# Surrogate-model predictions for materials that may not exist (not simulated directly)

formula & space group & functional & result \\
\hline
Sn2Ca6NF & Fm-3m, cubic & ML-r²SCAN + spin-orbit coupling & conduction band spin-splitting energy 0.0 meV \\
Pt2Pd5Mg & Pbam, orthorhombic & ML-r2SCAN meta-GGA & plasmonic figure of merit −ε′/ε″ at 633 nm 0.86 \\
RuNi2Ga10In5Zr3 & Pm, monoclinic & ML-r2SCAN meta-GGA & interband contribution to ε2 at 5 eV 9.6 \\
ZnAl3B8H24 & P-1, triclinic & ML-HSE06 hybrid DFT & predicted minimum direct band gap 4.15 eV \\
HfGaLuO5 & P2/m, monoclinic & ML-r2SCAN meta-GGA & C44 70.3 GPa \\
Nb2BiO6 & C2/m, monoclinic & ML-r2SCAN meta-GGA & universal anisotropy index (5G_V/GR + KV/KR − 6) 1.20 \\
P6H6AgClO4 & Cmcm & ML-r2SCAN meta-GGA & r2SCAN band gap before spin-orbit correction 3.29 eV \\
ZnCaF4 & I4_1/a, tetragonal & ML-r²SCAN shifted to the HSE06 gap & birefringence at a wavelength of 589 nm 0.0066 \\